Estimates for ideal, clean interfaces

[surrogate r²SCAN+rVV10] Ge(100)/Sr₂ZnN₂(110) junction: work of separation = 1.3 J/m²